Neural-network predictions (not simulated directly)

| Crystal | Space group | Functional | Result |
|---|---|---|---|
| triclinic C₁₈H₃₈Cl₄CrO₄Zn₂ | P1̄ | ML-r2SCAN+rVV10 | predicted least direct gap 1.52 eV |
| orthorhombic IrCoCuS₄ | Imma | ML-r2SCAN meta-GGA | elastic constant (C12) 84 GPa |
| tetragonal BiGa₄Au₃In₂ | P4̄m2 | ML-r2SCAN meta-GGA | permittivity at 633 nm (ε2) 26.8 |
| cubic SnKCs₃ | I4̄3m | ML-r2SCAN meta-GGA | Debye temperature of the mean phonon frequency 125 K |